Estimated by a model fitted to DFT

ML-estimated r²SCAN+rVV10 predicts that a film of B2 HoRh(100) on tetragonal MoO$_2$(100) has a work of separation of 3.05 J/m².
ML-estimated r²SCAN+rVV10 gives Cmcm VB(010) on Fm-3m PbS(110) (remark: this method failed a lab check: work of separation) a work of separation of 2.15 J/m².
ML-estimated r²SCAN+rVV10 predicts that Ga-terminated Ti$_2$GaC(0001) (211 MAX structure) with a Pd(111) overlayer (remark: this method has passed no lab check, and failed one on pairs that react) has a work of separation of 4.27 J/m².
ML-estimated r²SCAN+rVV10 gives a film of bcc Na(110) on rocksaline MgMoN$_2$(10-10) (remark: this method failed a lab check: work of separation) a work of separation of 0.94 J/m².
ML-estimated r²SCAN+rVV10 predicts that a film of B2 VTc(110) on tetragonal CuGaS$_2$(110) (remark: this method failed a lab check: work of separation) has a work of separation of 2.6 J/m².
ML-estimated r²SCAN+rVV10 gives I41md NbAs(001) on R-3m PdCoO2(01-15) a work of separation of 3.98 J/m².
ML-estimated r²SCAN+rVV10 predicts that a film of tetragonal Zr$_2$Si(101) on tetragonal WSi$_2$(101) has a work of separation of 3.75 J/m².
ML-estimated r²SCAN+rVV10 gives Pm-3m ScPt3(111) on Fm-3m NiSi2(110) a work of separation of 3.45 J/m².
ML-estimated r²SCAN+rVV10 gives a film of CaCu5-type ThIr$_5$(10-10) on α-Ga(100) a work of separation of 3.35 J/m².
ML-estimated r²SCAN+rVV10 gives a film of TaN(10-10) (P-6m2) on tetragonal CuAl$_2$(211) a work of separation of 1.81 J/m².
ML-estimated r²SCAN+rVV10 gives a film of tetragonal Hf$_2$Si(101) on wurtz-stannite Cu$_2$CdSiSe$_4$(010) (remark: this method failed a lab check: work of separation) a work of separation of 1.83 J/m².
ML-estimated r²SCAN+rVV10 gives a film of monoclinic Ba$_2$Bi$_2$O$_5$(100) on loellingite FeAs$_2$(001) a work of separation of 1.02 J/m².
ML-estimated r²SCAN+rVV10 predicts that a film of tetragonal Mn$_3$Ga(001) on cubic CoSi(100) has a work of separation of 3.5 J/m².
ML-estimated r²SCAN+rVV10 predicts that a film of bcc Li(100) on trigonal Ti$_6$O(10-10) has a work of separation of 1.97 J/m².
ML-estimated r²SCAN+rVV10 gives P-421m BaS3(100) on Fm-3m SrF2(111) a work of separation of 0.48 J/m².
ML-estimated r²SCAN+rVV10 predicts that Pnma MoGe2(001) on Pnnm Pd2B(110) has a work of separation of 2.8 J/m².
ML-estimated r²SCAN+rVV10 predicts that a film of B2 TiRe(110) on tetragonal Th$_2$N$_2$Te(103) (remark: this method failed a lab check: work of separation) has a work of separation of 2.58 J/m².
ML-estimated r²SCAN+rVV10 predicts that a film of hexagonal TiSe(10-10) on delafossite PtCoO$_2$(0001) has a work of separation of 4.26 J/m².
ML-estimated r²SCAN+rVV10 predicts that ZrO$_2$(001) (tetragonal zirconia structure) with a Sr(111) overlayer (remark: this method failed a lab check: a work of adhesion's change between two substrates) has a work of separation of 1.38 J/m².
ML-estimated r²SCAN+rVV10 predicts that a film of TiSi2-type RuAl$_2$(111) on trigonal Te(10-10) has a work of separation of 1.68 J/m².
ML-estimated r²SCAN+rVV10 predicts that a film of hexagonal Sm(0001) on hexagonal Ru$_7$B$_3$(0001) has a work of separation of 4.58 J/m².
ML-estimated r²SCAN+rVV10 gives a film of hexagonal Nb$_2$GaC(0001) on tetragonal CoSn$_2$(101) a work of separation of 3.43 J/m².
ML-estimated r²SCAN+rVV10 gives a film of fluorite-type PtIn$_2$(111) on α-BaCu$_2$S$_2$(001) (remark: this method failed a lab check: work of separation) a work of separation of 1.49 J/m².
ML-estimated r²SCAN+rVV10 gives a film of cubic YbHg(110) on cubic ScAs(100) a work of separation of 1.44 J/m².
ML-estimated r²SCAN+rVV10 gives Cmcm Pd3S(001) on P42/mnm TiO2(110) (remark: this method failed a lab check: work of separation) a work of separation of 0.93 J/m².
ML-estimated r²SCAN+rVV10 predicts that a film of monoclinic Y$_2$Si$_2$O$_7$(110) on rhombohedral NaLuS$_2$(0001) has a work of separation of 0.69 J/m².
ML-estimated r²SCAN+rVV10 gives a film of trigonal SiO$_2$(01-11) on orthorhombic Ba$_2$ZnBi$_2$(010) a work of separation of 1.05 J/m².
ML-estimated r²SCAN+rVV10 predicts that a film of cubic RuAl(110) on hexagonal Li$_3$P(10-10) (remark: this method failed a lab check: work of separation) has a work of separation of 1.59 J/m².
ML-estimated r²SCAN+rVV10 predicts that Pm-3m BaSnO3(110) on P2/c MgWO4(110) has a work of separation of 1.41 J/m².
ML-estimated r²SCAN+rVV10 gives a film of cubic LuPd(110) on tetragonal ZnP$_2$(001) (remark: this method failed a lab check: work of separation) a work of separation of 1.78 J/m².
ML-estimated r²SCAN+rVV10 predicts that P63/mmc Tc(0001) on Pm-3m TbMg(110) has a work of separation of 3.22 J/m².
ML-estimated r²SCAN+rVV10 gives TiAl(101) on BaF2(111) (fluorite structure) (remark: this method failed a lab check: a work of adhesion's change between two substrates) a work of separation of 0.65 J/m².